Surrogate-model predictions

Formula  Method  Remark  Interfacial work of separation [J/m^2]
HoTl(110) on top of CdUO₄(010)  surrogate r2SCAN+rVV10  this method failed a lab check: work of separation  2.52
Pd₂Ge(101̄0) on top of CdTe(110)  surrogate r2SCAN+rVV10  this method failed a lab check: work of separation  1.26
Ta₂C(011̄1) on top of Cr(110)  surrogate r2SCAN+rVV10  -  4
GdGaO₃(001) on top of Cu₂GeSe₃(010)  surrogate r2SCAN+rVV10  -  1.28
VTc(100) on top of CuAl₂(101)  surrogate r2SCAN+rVV10  -  4.55
LaCu₂(101̄0) on top of Bi₂O₂Se(103)  surrogate r2SCAN+rVV10  this method failed a lab check: work of separation  2.12
hexagonal NbN(101̄1) on top of Sb₂Te(0001)  surrogate r2SCAN+rVV10  -  1.78
Ti₃AlC(100) on top of Cu₃Ge(001)  surrogate r2SCAN+rVV10  -  3
Zr₂Ni(110) on top of Mo₂GaC(0001)  surrogate r2SCAN+rVV10  -  4.84
Sc₅Si₃(0001) on top of NiAl(110)  surrogate r2SCAN+rVV10  -  2.6
Ti₃AlC₂(0001) on top of ZnO₂H₂(001)  surrogate r2SCAN+rVV10  this method failed a lab check: work of separation  2.97
YSF(101̄0) on top of LiF(100)  surrogate r2SCAN+rVV10  -  0.23
Mn₂Au(001) on top of Gd₂BiO₂(103)  surrogate r2SCAN+rVV10  -  2.13
Fm-3m Ni(110) on I41/amd ScPO4(100)  surrogate r2SCAN+rVV10  this method failed a lab check: work of separation  0.95
Fd-3m LaNi2(100) on P42/mnm TaO2(110)  surrogate r2SCAN+rVV10  -  2.18
TiAl₃(001) on top of SmSF(001)  surrogate r2SCAN+rVV10  this method failed a lab check: work of separation  2.05
P63/m Nb3Se4(10-10) on P-3m1 Pr2O2S(0001)  surrogate r2SCAN+rVV10  this method failed a lab check: work of separation  0.97
P41212 TeO2(100) on Fm-3m Li2Te(111)  surrogate r2SCAN+rVV10  -  1.12
R-3m CuInO2(11-20) on F-43m GaAs(100)  surrogate r2SCAN+rVV10  -  1.25
ScRh₃(100) on top of BaSb₂O₆(101̄2)  surrogate r2SCAN+rVV10  this method failed a lab check: work of separation  2.41
I4/mcm Ta2Si(112) on R-3m Bi2GeTe4(0001)  surrogate r2SCAN+rVV10  this method failed a lab check: work of separation  2
CuAlTe₂(110) on top of Na₂Se(110)  surrogate r2SCAN+rVV10  -  0.5
rhombohedral LaAlO₃(112̄0) on top of NdAlO₃(101̄4)  surrogate r2SCAN+rVV10  -  3.64
CoGe(001) on top of LaSF(101)  surrogate r2SCAN+rVV10  this method failed a lab check: work of separation  1.64